To the reader: each result here is what a machine-learned model estimates the named functional would give, not a calculation or measurement. Some random noise has been added.

Method: ML-estimated r2SCAN+rVV10; property: separation energy per unit area (after relaxation, impurity kept on the side that minimizes the energy); structure: Co(0001) deposited over 11.4 atoms of Mg per square nanometre on bixbyite-type Y2O3(110) (remark: this method failed a lab check: a work of adhesion's change between two substrates); value: 1.01 J/m2.
ML-estimated HSE06 puts the binding energy (neutral pair relative to its separate neutral parts, positive if bound) for the nearest-neighbour configuration of Ni at a site normally held by Mo and one Hf atom in an interstitial position in MoS2 (P63/mmc) at about 4.00 eV.
Checked the ML-estimated r2SCAN minimum segregation energy (interface minus semiconductor interior, at the most favourable site) for an interface between TaNi2Ga (relaxed from COD 1522471) and Si(110) containing the Sc_i defect (remark: an idealized interface) and got -2.6 eV.
According to ML-estimated r2SCAN, the relaxed interfacial work of separation for β-gallia-type Ga2O3(010) covered first with Mn at an areal density of 10.2 nm^-2 and then with Au(001) (remark: not checked against measurements) equals 2.3 J/m2.
ML-estimated r2SCAN+rVV10 puts the relaxed separation energy per unit area for Ti-ended Mn5Si3-type Ti5Si3(0001) coated with Sn(100), with F at an areal density of 3.5 nm^-2 at the boundary (remark: this method has passed no lab check, and failed one on pairs that react) at 1.6 J/m2.
For the pair stabilization energy (energy saved by combining two neutral defects into a neutral complex) of the 1NN complex of S at a site normally held by Si with one F atom in place of a host Si atom in SiGe, ML-estimated HSE06 yields 1.4 eV.
In the ML-estimated r2SCAN description of interstitial Ru placed at the Ta2Ni (relaxed from COD 1524530)-on-Si(001) interface (remark: an idealized interface), the interfacial segregation energy (energy at the preferred interface site, taking the semiconductor interior as zero) is about -2.7 eV.
Property: work of separation (relaxed separated slabs minus the joined interface, per unit area, with the impurity on its preferred side); system: Pt3Sn(111) in contact with InTaO4(010) (wolframite structure) across an interface containing Si at 0.75 monolayer coverage (remark: this method failed a lab check: a work of adhesion's change between two substrates); ML-estimated r2SCAN+rVV10 value: 1.5 J/m2.
Applied to the amorphous Ba0.8La0.2O1.1/Si(001) interface with one Mo atom in an interstitial position (remark: an idealized interface; a learned potential made the glass), ML-estimated r2SCAN gives the bulk-to-interface transfer energy (dopant energy at the best interface site minus that in the semiconductor) as -0.82 eV.
Turning to the Ga_Si substitutional defect located at the Si(001)/TaRh3 boundary (remark: an idealized interface), the ML-estimated r2SCAN energy of segregation (dopant at the optimal interface site minus dopant in the semiconductor) amounts to -1.0 eV.
For the C_i defect at the interface between Sc and Ge(110) (remark: an idealized interface), the bulk-to-interface transfer energy (dopant energy at the best interface site minus that in the semiconductor) expected from ML-estimated r2SCAN is about -3.96 eV.
At the ML-estimated HSE06 level, the defect-pair binding energy for a complex of a vacant Si site and Hf at an interstitial site at nearest-neighbour separation in SiGe (F-43m) (remark: all defects neutral) is about 3.0 eV.
Our ML-estimated r2SCAN estimate of the best-site segregation energy for the Li_i defect at the plane of contact between Zr and Si(111) (remark: an idealized interface) is about -0.4 eV.
The interface segregation energy (lowest-energy interface site minus semiconductor bulk site) that ML-estimated r2SCAN assigns to F at an interstitial site at the interface of BaGe (relaxed from COD 2311050) on Si(111) (remark: an idealized interface) is -3.7 eV.
